Surrogate-model predictions (not calculations).

formula; symmetry; case; method; remark; result
non-crystalline SiO2/Nb2O5-doped In2O3 (11.3 mol% SiO2 and 3.8 mol% Nb2O5); -; -; ML-r2SCAN+rVV10; a learned potential made the glass; formation energy per atom (E_form) -1.9 eV per atom
Y2CaTe4; Pnma, no. 62; (001) facet; ML-r2SCAN+rVV10; -; γ_surf 0.6 J/m^2
InCdPSe; R3m, no. 160; magnesium at the indium position (Mg(In)); an ML model of the study of a defect (r2SCAN+rVV10, against HSE06's band edges); further charges may be stable; defect formation enthalpy at mid-gap EF under the growth conditions most favourable to the defect 1.1 eV
VTiSe4; P2/m, no. 10; -; ML-DFT-r2SCAN; -; E_f -1.0 eV per atom
AuNi3Sr2Sb4; P-4m2, no. 115; -; ML-DFT-r2SCAN; -; rigidity modulus 29 GPa
Al0.6875Ga0.3125As0.5P0.5/GaAs0.4375P0.5625 on Al0.5Ga0.5P(001); -; -; ML-HSE06 with spin–orbit coupling; this method failed a lab check; conduction band discontinuity ΔEc (positive if higher in GaAs0.4375P0.5625) 0.4 eV
non-crystalline C0.66H0.34 (2.514 g/cm3); -; -; ML-r2SCAN+rVV10; a learned potential made the glass; elastic modulus (E) 407 GPa
Na/c-BN(001) metal-semiconductor junction; -; -; ML-DFT-r2SCAN; -; specific interface energy γi 4.2 J/m^2
AlAgBaF6; P2_1/c, no. 14; -; ML-DFT-r2SCAN; -; average electron effective mass 0.6 mₑ
non-crystalline La2O3-BaO-ZrO2-B2O3 (35.5 mol% La2O3, 21.3 mol% ZrO2 and 6.4 mol% B2O3, balance BaO); -; -; ML-r2SCAN+rVV10; a learned potential made the glass; formation energy per atom (E_form) -3.5 eV per atom
RbZnMg3F9; P-6c2; neutral Zn vacancy, Zn-rich; ML-DFT-r2SCAN; -; formation enthalpy 9.8 eV
Ti6Ca5As6O32; P-31m, no. 162; calculated at 300 K; ML-DFT-r2SCAN; -; lattice thermal conductivity without isotope scattering 4 W/m-K
Ru2Si(010) contact on ZrSe2(0001); -; -; ML-r2SCAN+rVV10 with HSE06 band edges; this method failed a lab check; barrier height ΦBn 0.1 eV
RhHf3N; Cmcm, no. 63; (Rh_Hf + Hf_Rh) defect complex, charge: 0; ML-DFT-r2SCAN; -; formation energy of a close antisite pair 4.1 eV
LaPd2SnP; P4/nmm; -; ML-DFT-HSE06; -; estimated bandgap energy 0.0 eV
PtCd2K3O6; C2/m, no. 12; neutral oxygen vacancy defect (Vac(O)), in the oxygen-rich limit; ML-DFT-r2SCAN; -; formation enthalpy 1.4 eV